C2/c LuNbO4(110) on Fm-3m K2O(111) was studied in ML-r2SCAN+rVV10 with HSE06 band edges, where its valence band offset ΔEv (positive if lower in K2O) equals -1.52 eV.
the β-In2O3/β-AlInxGa1−xO3 (x = 0.25) interface on a (001) β-AlIn0.25Ga0.75O3 substrate was studied in an ML model of a dielectric-dependent hybrid+SOC (remark: this method failed a lab check), where its valence band offset ΔEv (positive if lower in β-AlIn0.25Ga0.75O3) equals 0.61 eV.
Within ML-r2SCAN+rVV10 with HSE06 band edges, the hexagonal CdS(0001)B/hexagonal MoSe2(0001) heterojunction is found to have a valence band offset ΔEv (positive if lower in MoSe2) of -0.42 eV.
tetragonal TaSbO2F6 (space group P42/mnm) was studied in ML-DFT-r2SCAN, where its average LTC at 300 K excluding isotope scattering, from r2SCAN Boltzmann transport calculations equals 2.65 W m-1 K-1.
monoclinic CsHBrCl (space group Cm) was studied in ML-r2SCAN+rVV10, where its average electron effective mass equals 0.43 m_e.
Ag on Zn's site in Ag2ZnGeS4 (space group Pmn21) (in the growth that favours it most) was studied in ML-r2SCAN with HSE06 band edges (remark: further charges may be stable), where its defect formation energy E^f for a mid-gap Fermi level equals -0.01 eV.
A neutral vacant Sr site (Va_Sr) in tetragonal BaSr2BO4F (space group I4/mcm) (Sr-rich) was studied in ML-DFT-r2SCAN, where its E_form equals 8.24 eV.
amorphous Sb7Te82Se11 was studied in ML-r2SCAN+rVV10 (remark: a learned potential made the glass), where its elastic modulus equals 19.1 GPa.
The (110) surface of tetragonal Mg3Pd6Ga2Sb (magnesium palladium gallium antimonide) (space group I4/mmm) was studied in ML-DFT-r2SCAN, where its surface energy σ equals 0.90 J m-2.
Within ML-DFT-HSE06, the (11-1) surface of monoclinic HgBe7Te8 (mercury beryllium telluride) (space group Pm) (from the bulk band edges) is found to have an ionisation energy of 5.28 eV.
Within ML-DFT-r2SCAN, Ag4Pd6Ru5 (space group Pbam) is found to have an elastic shear modulus of 63 GPa.
C2/m Ni3Sn4(100) on P-3m1 SrMg2As2(0001) was studied in ML-r2SCAN+rVV10 with HSE06 band edges (remark: this method failed a lab check), where its n-SBH equals 0.91 eV.
Cu2Au3Ga2 (space group C2/m) was studied in ML-DFT-r2SCAN, where its K0 equals 124 GPa.
Within ML-r2SCAN+rVV10 with HSE06 band edges, N on the O site (N_O) in trigonal nickel(IV) oxide (space group P-3m1) (remark: further charges may be stable) is found to have a (0/1-) defect level above the top of the valence band of 1.59 eV.
Pd(111) on PdSi(111) (MnP type) was studied in ML-r2SCAN+rVV10 (remark: this method failed a lab check), where its interface separation energy equals 3.79 J m-2.
Within ML-DFT-r2SCAN, the (001) surface of CaB2C6 (space group Cmcm) is found to have a surface energy σ of 0.99 J m-2.
the AlxGa1−xAs (x = 0.25)/ZnSe1−xTex (x = 0.375) interface on a (001) GaAs substrate was studied in ML-HSE06+SOC (remark: this method failed a lab check), where its conduction band offset ΔEc (positive if lower in Al0.25Ga0.75As) equals 0.09 eV.
tetragonal CdSi7P2(100) (space group I-4m2) (from the bulk band edges) was studied in ML-r2SCAN+rVV10, where its ionisation energy equals 4.97 eV.
amorphous Ta64La29P7 oxide was studied in ML-r2SCAN+rVV10 (remark: a learned potential made the glass), where its elastic modulus equals 81 GPa.
Within ML-r2SCAN+rVV10, trigonal TbScS3 (terbium scandium sulfide) (space group P-3m1) is found to have an E_form of -2.25 eV/atom.
Within ML-RPBE, orthorhombic Pd-W compound Pd2W(210) (space group Pnma) is found to have a DFT-RPBE CO adsorption energy of -1.46 eV.
Within ML-DFT-r2SCAN, B8Co20Fe51Si21 metallic glass (remark: a learned potential made the glass) is found to have a mass density (ρ) of 7.06 g/cc.
Within ML-r2SCAN+rVV10, amorphous Nb59Hf30Te11 oxide (remark: a learned potential made the glass) is found to have an elastic modulus of 82 GPa.
Within ML-r2SCAN with HSE06 band edges, ErH2 on N-terminated diamond(001) (remark: this method failed a lab check; 4f levels left out) is found to have an n-SBH of 3.46 eV.
A neutral vacant Ge site (Va_Ge) in cubic Fe4Rh7Ge6 (iron rhodium germanide) (space group Im-3m) (Ge-rich) was studied in ML-DFT-r2SCAN, where its E_form equals 1.89 eV.
Within ML-r2SCAN+rVV10, triclinic Rb2LiPS4 (space group P-1) is found to have an average electron effective mass of 1.15 m_e.
Within ML-r2SCAN with HSE06 band edges, a TiPt3 contact to CdS(0001) (remark: this method failed a lab check) is found to have an n-SBH of 0.04 eV.
Within ML-r2SCAN+U, Ag2CuVF7 (space group Pnma) is found to have a hole mass of 8.2 m_e.
Within ML-DFT-r2SCAN, a neutral vacant Si site (Va_Si) in monoclinic Ni3ZnSi5 (nickel zinc silicide) (space group C2/c) (Si-rich) is found to have an E_form of 1.52 eV.
Within ML-DFT-HSE06, SrSc2O4 (space group Fd-3m) is found to have an E_form of -3.41 eV/atom.
the cuprite Cu2O(111)/rhombohedral KHoS2(0001) heterojunction was studied in ML-r2SCAN+rVV10 with HSE06 band edges (remark: 4f levels left out), where its valence band offset ΔEv (positive if lower in KHoS2) equals -1.06 eV.
Within ML-DFT-r2SCAN, tetragonal Y-Ru-In compound Y12Ru3In2 (space group I4/mmm) is found to have an elastic shear modulus of 28.0 GPa.